Within ML-r²SCAN+rVV10, P6/mmm YSi2(10-10) on P2/c LuTaO4(010) (remark: this method failed a lab check) is found to have a W_sep of 0.5 J/m².
Within ML-r²SCAN with hybrid band edges, amorphous LaO1.29N0.14 on GaN (remark: a learned potential made the glass; this method failed a lab check) is found to have a conduction band offset (CBO, barrier for electrons) of 1.2 eV.
Within ML-r2SCAN, amorphous Sc0.48Si0.36Ti0.08Sr0.08O1.68 (remark: a learned potential made the glass) is found to have a predicted energy gap including band tails of 3.6 eV.
amorphous Ti0.7Hf0.3O2 was studied in ML-r²SCAN+rVV10 (remark: a learned potential made the glass), where its Young modulus equals 131 GPa.
Within ML-r²SCAN+rVV10 with HSE06 band edges, the wurtzite-structured BeO(11−20)–Cr(110) interface is found to have a ΦBn of 4.8 eV.
amorphous SiO2/HfO2 with a mixed-oxide dipole layer (50% Sr, 50% W, 3.6×10¹⁴ cations/cm²) was studied in ML-r2SCAN (remark: a learned potential made the glass; this method failed a lab check; the HfO2 is largely crystalline), where its shift in threshold voltage equals -0.66 V.
Within ML-r²SCAN+rVV10, amorphous Si67Sr24B9 oxynitride with 6% N (remark: a learned potential made the glass) is found to have a ΔE_form of -2.9 eV per atom.
A (10-10) slab of RaZn(CO3)F2 [No. 176] (from the bulk band edges) was studied in ML-r2SCAN, where its VBM depth below vacuum equals 6.5 eV.
Within ML-r2SCAN, Cr2Zn3P [P4132] is found to have a predicted band gap of 0.0 eV.
amorphous Si79Mg21 oxynitride with 21% N was studied in ML-r2SCAN (remark: a learned potential made the glass), where its energy of formation per atom equals -2.5 eV per atom.
KLaMgTeO6 [I-4] was studied in ML-r²SCAN+rVV10, averaged at 300 K, where its average hole effective mass equals 3.2 m_0.
Within ML-r2SCAN, a CSi/amorphous HfO2 stack, with 7 O/nm² at the interface (remark: a learned potential made the glass) is found to have an unrelaxed W_sep of 3.0 J/m².
Within ML-HSE06+SOC, the Al0.6875Ga0.3125N/In0.0625Al0.0625Ga0.875N heterojunction, coherently strained to (10−10)-oriented ZnO (remark: this method failed a lab check) is found to have an electron barrier from Al0.6875Ga0.3125N into In0.0625Al0.0625Ga0.875N of -0.8 eV.
Within ML-r2SCAN, VTc6Al5 [No. 65] is found to have a plasma frequency of 4.6 eV.
Within ML-r²SCAN+rVV10, amorphous Ge32Co31Ti30Ga7 oxide (remark: a learned potential made the glass) is found to have a ΔE_form of -2.3 eV per atom.
Within ML-r2SCAN, CaZr2Co9Si2B6 [No. 12] is found to have a rigidity modulus of 134 GPa.